# Machine-learning estimates (not simulated directly)

## β-Al₀.₂₅In₀.₅Ga₁.₂₅O₃–β-Al₀.₇₅In₀.₅Ga₀.₇₅O₃ heterointerface, pseudomorphic on β-Al₀.₇₅In₀.₅Ga₀.₇₅O₃(001)
an ML model of a dielectric-dependent hybrid+SOC results
remark: this method failed a lab check
valence band offset Ev(β-Al₀.₂₅In₀.₅Ga₁.₂₅O₃) − Ev(β-Al₀.₇₅In₀.₅Ga₀.₇₅O₃): 0.10 eV

## rhombohedral Rb₂LiNa₃F₁₂ (space group R3̄m)
ML-r2SCAN results
mh*: 11.5 m_e

## ScSi(001) on top of ScTaO₄(010)
ML-r²SCAN+rVV10 with HSE06 band edges results
remark: this method failed a lab check
barrier height ΦBn: 0.97 eV

## C13H13N3O5 (space group P-1)
ML-r²SCAN+rVV10 results
predicted VBM–CBM gap: 2.15 eV

## Mg2Cd3TeS4 (space group I-4m2), C on Te's site
ML-r²SCAN+rVV10 with HSE06 band edges results
remark: further charges may be stable
(1-/0) acceptor level above the valence band: 0.81 eV

## Cr₃Ge on top of CdS(0001)
ML-r²SCAN with HSE06 band edges results
remark: this method failed a lab check
barrier height ΦBn: -0.03 eV

## Sb2PdO4 (space group P4/ncc), (001) surface, from the bulk band edges
ML-HSE06 results
VBM depth below vacuum: 5.05 eV

## ZrB3C (space group Pm-3m), B and Zr on each other's sites, charge: 0
ML-r2SCAN results
energy cost of swapping two nearby atoms: 7.81 eV

## triclinic Tl₄Sn₂Bi₂TeSe₈ (space group P1̄)
ML-r²SCAN and r²SCAN+rVV10 results
low-frequency dielectric constant: 41.1

## Ag4Au3In (space group I4/mmm)
ML-r2SCAN results
G: 22.9 GPa

## amorphous Si58B25Ti17 oxide
ML-r²SCAN with HSE06's shift results
remark: a learned potential made the glass; this method failed a lab check
predicted Tauc optical gap: 5.02 eV

## Ag3VSe2S2 (space group Cmm2)
ML-r²SCAN and r²SCAN+rVV10 results
clamped-ion dielectric permittivity ε(∞): 5.77

## TlLa3O6 (space group C2)
ML-HSE06 results
clamped-ion dielectric permittivity ε(∞): 4.12

## orthorhombic HfZrSc₈Pd₅Ru₅ (space group Pnma)
ML-r2SCAN results
predicted VBM–CBM gap: 0.00 eV

## chalcopyrite zinc tin antimonide, carbon interstitial defect (Cᵢ), defect formation energy minimized over growth conditions
ML-r²SCAN+rVV10 with HSE06 band edges results
remark: further charges may be stable
defect formation energy E^f for a mid-gap Fermi level: 4.20 eV

## trigonal InSiSe₃(101̄1) (space group P3̄1m), from the bulk band edges
ML-HSE06 results
VBM depth below vacuum: 6.24 eV

## amorphous Al–Si–Ta–O (16.3 at.% Al, 9.7 at.% Si, 8.7 at.% Ta and 65.4 at.% O)
ML-r2SCAN results
remark: a learned potential made the glass
per-atom formation energy: -3.00 eV per atom

## orthorhombic Ba₆Y₆B₃AsS₁₈ (space group Cmc2₁)
ML-r²SCAN and r²SCAN+rVV10 results
low-frequency dielectric constant: 13.8

## monoclinic TaTe₂O₈(201̄) (space group C2/c), from the bulk band edges
ML-HSE06 results
VBM depth below vacuum: 8.39 eV

## tetragonal zirconium vanadate (space group P4̄)
ML-r²SCAN+U results
bulk modulus: 47.0 GPa

## amorphous Hf–Ta–Ge–O (18.8 at.% Hf, 9.2 at.% Ta, 3.8 at.% Ge and 68.2 at.% O)
ML-r²SCAN+rVV10 results
remark: a learned potential made the glass
energy of formation ΔEf: -3.27 eV per atom

## melilite-type Pr₂Be₂GeO₇, fluorine on the oxygen site (F_O)
ML-r²SCAN with HSE06 band edges results
remark: further charges may be stable; 4f levels left out
(0/1+) donor level above the valence band: 4.62 eV

## amorphous Ba–Ge–Si–Ti–O (25.5 at.% Ba, 10.9 at.% Ge, 2.9 at.% Si, 2.5 at.% Ti and 58.2 at.% O)
ML-r²SCAN+rVV10 results
remark: a learned potential made the glass
energy of formation ΔEf: -2.84 eV per atom

## FeBO3 (space group P63/mmc)
ML-r²SCAN, quasi-harmonic to first order results
average linear CTE at 300 K (r2SCAN): 5.3 10⁻⁶/K

## rock salt-type KCl(110) covered by Rh(111)
ML-r²SCAN+rVV10 with HSE06 band edges results
barrier height ΦBn: 2.80 eV

## tetragonal Ca₂TeF₂ (space group I4/mmm)
ML-r2SCAN results
me*: 1.46 m_e

## double-layer MnSb₂F₁₂
ML-r²SCAN+rVV10 results
remark: this method failed a lab check
work of separation: 0.279 J m-2

## orthorhombic Co₂Hf₃O₈ (space group Pmn2₁)
ML-r²SCAN, with HSE06's ε∞ results
low-frequency dielectric constant: 17.1

## CuHgMgAlTe4 (space group I-4)
ML-r2SCAN results
G: 18.6 GPa

## GdInO₃(101̄0) on top of cubic PbTiO₃(100)
ML-r²SCAN+rVV10 results
remark: this method failed a lab check
work of separation: 1.91 J m-2

## trigonal ErNi₃Al₂(011̄2) (space group P3̄m1)
an ML model of the study of adsorption in HSE06+D4 (starting from r²SCAN+rVV10's structures) results
CO adsorption energy (HSE06+D4): -2.22 eV

## Cu2TiF6 (space group C2/m)
ML-r²SCAN+U+rVV10 results
formation energy per atom: -2.51 eV per atom